- Ca4Co3Pd4Rh8 (space group Cmcm): ML-r2SCAN shear modulus of elasticity 51 GPa
- Ca2SbTi3S8 (space group Cm): ML-r2SCAN shear modulus of elasticity 24.4 GPa
- CaCuRh4 (space group P-6m2): ML-PBEsol shear modulus of elasticity 73 GPa
- AuBaCu5In2 (space group P4/mmm): ML-r2SCAN shear modulus of elasticity 22.1 GPa
- Sc3Ru2ZnGe2 (space group Cmcm): ML-r2SCAN shear modulus of elasticity 57 GPa
- CaSc2IrGe (space group P4/nmm): ML-r2SCAN shear modulus of elasticity 35.9 GPa
- N3ScTa2 (space group P-3m1): ML-r2SCAN shear modulus of elasticity 180 GPa
- Na5O5Pa (space group C2/m): ML-r2SCAN+U+rVV10 shear modulus of elasticity 36.3 GPa
- BiHfKO6Sr (space group C2): ML-r2SCAN shear modulus of elasticity 77 GPa
- BaIrO6Pt (space group P312): ML-r2SCAN shear modulus of elasticity 35.0 GPa
- Al5La (space group I4/mmm): ML-r2SCAN shear modulus of elasticity 33.0 GPa
- Co4Ge4Pd3Pt2 (space group P3m1): ML-r2SCAN shear modulus of elasticity 45.7 GPa